Estimates from a network trained on simulations for known or invented materials (not simulated directly)

Zr2Pt2GaBi (space group R3), (31-42) surface, from the bulk band edges by ML-r²SCAN => ionization potential 4.36 eV
orthorhombic In2O5Sn (space group Cmcm, #63), Sn antisite on the In site (Sn_In) by ML-HSE06 (remark: further charges may be stable) => (+1/0) thermodynamic transition level above the valence band edge 2.92 eV
orthorhombic Ca2O4Ti (space group Pnma, #62), (1 0 0) slab, from the bulk band edges by ML-HSE06 => ionization potential 5.55 eV
rhombohedral Ac2CaS6Si (space group R-3, #148), substitutional Li impurity at the Ca site (Li_Ca) by ML-HSE06 (remark: further charges may be stable) => (0/-1) thermodynamic transition level above the valence band edge 0.34 eV